Surrogate-model predictions

1. BN (F-43m), Ti on B's site next to Zn on B's site: ML-HSE (remark: shallow levels aren't counted) (-1/-2) charge transition level above the VBM 5.76 eV
2. C (Fd-3m), Pd on C's site next to interstitial Mn: estimated HSE pairing energy (Pd_C[0] + Mnᵢ[+2] ⇌ (Pd_C–Mnᵢ)[+2], energy cost of separating the pair) 2.36 eV
3. zinc-blende SiGe (F-43m), As on Ge's site next to interstitial F, an ordered alloy: ML-predicted HSE pairing energy (As_Ge[+1] + Fᵢ[-1] ⇌ (As_Ge–Fᵢ)[0], energy cost of separating the pair) 0.47 eV
4. polar orthorhombic HfO₂ (Pca2₁, orthorhombic), substitutional yttrium on the hafnium site paired with an oxygen interstitial (Y_Hf–Oᵢ): ML-estimated HSE (remark: shallow levels aren't counted) (+2/+1) charge transition level below the CBM 5.56 eV